Surrogate-model predictions for materials that may not exist (not simulated directly)

[ML-r2SCAN+rVV10] NbN (100)–single-layer MoSi2N4 interface: unrelaxed work of separation = 0.66 J/m²
[ML-r2SCAN+rVV10] K4ZrSiTeSe8 (space group P42/nmc, no. 137): electron effective mass = 1.01 m_e
[ML-HSE06] NaCaAlTeO6 (space group P312, no. 149), Pd_O center (remark: further charges may be stable): transition level above valence band (0/-1) = 4.04 eV
[ML-r2SCAN+rVV10] amorphous Sn38W29In17Zn16 oxide (remark: a learned potential made the glass): density = 6.54 g/cm³
[ML-r²SCAN] S2Si (space group Pnma, no. 62), (1 2 1) face: adsorption energy of Cl by r2SCAN = 0.44 eV
[ML-r2SCAN+rVV10 with HSE06 band edges] hexagonal WSe2 (0001) on a cubic ZnAl2O4 (100) substrate: valence offset (film less substrate) = 3.56 eV
[ML-DD-RSH-CAM] Mg3Ti4Ga6Ge2O24 (space group P212121, no. 19), Ga_Ge center (remark: further charges may be stable): transition level above valence band (0/-1) = 2.06 eV
[ML-RPBE] Na3NiSe2 (space group R-3c, no. 167), (11-20) face: adsorption energy of H by RPBE = 0.10 eV